# Surrogate-model predictions for known or invented materials (not calculations)

At the ML-r²SCAN+rVV10 level, K₂TcBr₅F in I4mm, no. 107 shows a CBM effective mass of 6 m0.

At the ML-r²SCAN+rVV10 level, amorphous germanium-selenium-sulfur (44 at.% Ge, 42 at.% Se and 14 at.% S) (remark: a learned potential made the glass) shows a material density of 4.3 g/cc.

At the ML-r²SCAN+rVV10 on a learned potential's paths level, copper diffusing interstitially in ScErCuTe₃ (scandium erbium copper telluride) in Cmcm, no. 63 (ion charge: 1, path: the easiest) shows a migration energy barrier of 0.5 eV.

According to ML-r2SCAN, intermetallic CaPdZn₃(1 1 2) in Cmcm, no. 63 has a surface energy of 1.0 J/m^2.

According to an ML model of the study of adsorption in HSE06 (starting from r²SCAN+rVV10's structures), intermetallic Ba₃PtSn₃(2 0 -1) in C2/m, no. 12 has a COOH adsorption energy (HSE06) of -1.4 eV.

At the ML model of a learned potential level, a-Al₂₆.₆Ga₁₇.₇O₃₄N₂₁.₇ shows a mass density ρm of 3.6 g/cc.

At the ML-r²SCAN+rVV10 with HSE06 band edges level, the cubic Dy₂O₃ (110)/rhombohedral InF₃ (10-14) heterojunction (remark: 4f levels left out) shows a ΔEv (Dy₂O₃ relative to InF₃) of 2.8 eV.

According to ML-r2SCAN, Na4SeS in P4/mmm has an electronic dielectric constant of 3.4.

At the ML-HSE06 + SOC level, AlAs₀.₁₂₅Sb₀.₈₇₅/AlAs₀.₁₈₇₅Sb₀.₈₁₂₅, coherently strained to (001)-oriented InAs (remark: this method failed a lab check) shows a ΔEc (AlAs₀.₁₈₇₅Sb₀.₈₁₂₅ relative to AlAs₀.₁₂₅Sb₀.₈₇₅) of 0.0 eV.

At the ML-r2SCAN level, BeAl₂S₂O₂ in R-3m, no. 166 shows a hole effective mass mh* of 1.5 m0.

According to ML-r²SCAN+rVV10 with HSE06 band edges, Ba(In) in In₂S₃ (indium sulfide) in Cc, no. 9 (remark: further charges may be stable) has a trap level Et − Ev (0/-) of 0.7 eV.

According to ML-r2SCAN, Nb₈Ge₉Sb₇(1 1 2) in P4mm, no. 99 has an OOH adsorption energy (r2SCAN) of 2.3 eV.

At the ML-r2SCAN level, a-Si₂₄.₈₈Ti₇.₃Ta₁O₆₆.₈₃ (remark: a learned potential made the glass) shows an energy of formation of -2.9 eV/atom.

At the ML-HSE06 + SOC level, In0.875Al0.125As0.4375Sb0.5625/GaAs0.0625Sb0.9375 on InAs(001) (remark: this method failed a lab check) shows a ΔEv (In₀.₈₇₅Al₀.₁₂₅As₀.₄₃₇₅Sb₀.₅₆₂₅ relative to GaAs₀.₀₆₂₅Sb₀.₉₃₇₅) of -0.1 eV.

According to ML-r2SCAN, Gd2ZrTiO7 in C2/m has an ε∞ (r2SCAN) of 4.7.

At the ML model of a learned potential level, amorphous As75Mg25 oxide shows a mass density ρm of 3.5 g/cc.

According to ML-HSE06, neutral Vac(O) in CsTaTeO₆ in P4₁22, no. 91 (under oxygen-rich conditions) has a defect formation enthalpy ΔHf of 2.4 eV.

At the ML-r²SCAN+rVV10 level, the (110) surface of FrNaNi2H2F4 in P4/mmm shows a surface energy of 0.5 J/m^2.

At the ML-r2SCAN level, Cr₃Ni₄Se₁₄ (chromium nickel selenide) in P-43m, no. 215 shows a free-carrier plasma frequency of 1.6 eV.

According to ML-r²SCAN+rVV10, a-Ta₁₅.₁Nb₈.₄Al₄.₅Si₂.₁O₆₉.₈ (remark: a learned potential made the glass) has a Young modulus of 81 GPa.

At the ML-r²SCAN+rVV10 level, Zn₈AsC₂ in Immm, no. 71 shows a K0 of 94 GPa.

According to ML-r²SCAN+rVV10 with HSE06 band edges, the orthorhombic InS (010)/cubic AlSb (110) heterojunction, coincidence cell 2 has a ΔEv (InS relative to AlSb) of -0.7 eV.

According to ML-PBEsol, Sc₂Zn₁₂C₃ (scandium zinc carbide) in R-3m, no. 166 has a ΔHf of -0.2 eV/atom.

According to ML-r²SCAN+rVV10, a-SiC:H (25 at.% Si, 35 at.% C and 40 at.% H, density 3.125 g/cm³) (remark: a learned potential made the glass) has a Young modulus of 353 GPa.

At the ML-r²SCAN with HSE06 band edges level, Mo on V's site in LaV3O9 in P21/m (in the growth that favours it most) (remark: further charges may be stable) shows a defect formation energy E^f for a mid-gap Fermi level of -0.4 eV.

According to ML-HSE06 + SOC, In₀.₈₁₂₅Ga₀.₁₈₇₅As/In₀.₁₂₅Al₀.₆₂₅Ga₀.₂₅P, coherently strained to (001)-oriented GaP (remark: this method failed a lab check) has a ΔEc (In₀.₁₂₅Al₀.₆₂₅Ga₀.₂₅P relative to In₀.₈₁₂₅Ga₀.₁₈₇₅As) of 0.5 eV.

At the ML model of a dielectric-dependent hybrid + SOC level, PbTiO₃/YInO₃, coherently strained to (001)-oriented GdScO₃ (remark: this method failed a lab check) shows a ΔEv (PbTiO₃ relative to YInO₃) of 1.0 eV.

At the ML-HSE06 + SOC level, Al₀.₃₁₂₅Ga₀.₆₈₇₅As₀.₉₃₇₅Sb₀.₀₆₂₅/GaAs₀.₉₃₇₅P₀.₀₆₂₅, coherently strained to (001)-oriented In₀.₃₁₂₅Ga₀.₆₈₇₅As (remark: this method failed a lab check) shows a ΔEc (GaAs₀.₉₃₇₅P₀.₀₆₂₅ relative to Al₀.₃₁₂₅Ga₀.₆₈₇₅As₀.₉₃₇₅Sb₀.₀₆₂₅) of -0.2 eV.

According to ML-r2SCAN, RbZn(BH₄)Cl₂(1 0 -1) in P2₁/m, no. 11 (from the bulk band edges) has a valence band maximum below the vacuum level of 7.4 eV.

According to ML-r2SCAN, K₃Na₃Sc₂In₄O₁₂ in C2/m, no. 12 has a hole effective mass mh* of 4 m0.

At the ML-r²SCAN on a learned potential's paths level, zinc diffusion via vacancies in ordered Zn₀.₇₅Mg₀.₂₅S in I-42m, no. 121 (ion charge: 2, path: the easiest) shows a migration energy barrier of 1.1 eV.

At the ML-r²SCAN+rVV10 level, a-Nb₂₀.₉Bi₇.₈Ti₂.₅O₆₈.₈ (remark: a learned potential made the glass) shows a Young modulus of 66 GPa.